## DyCoSn (Pnma)
ML-DFT (r2SCAN) results
plasma frequency: 1.52 eV

## yttrium cobalt bismuth boride YCo2BiB (Cmcm)
ML-DFT (r2SCAN) results
plasma frequency: 2.57 eV

## tantalum manganese gallium carbide TaMnGaC (P63mc)
ML-DFT (r2SCAN) results
plasma frequency: 3.17 eV

## intermetallic Hf3Ir (Pm-3n)
ML-DFT (r2SCAN) results
plasma frequency: 3.31 eV

## scandium vanadium tin carbide Sc2V4Sn3C3 (C2/c)
ML-DFT (r2SCAN) results
plasma frequency: 2.53 eV

## CaYAg4Al2 (Pmma)
ML-DFT (r2SCAN) results
plasma frequency: 4.08 eV

## titanium nickel palladium arsenide Ti3Ni2Pd2As4 (Pm)
ML-DFT (r2SCAN) results
plasma frequency: 0.97 eV

## SrZn26Ni4Sn12Ge4 (P42/mmc)
ML-DFT (r2SCAN) results
plasma frequency: 3.26 eV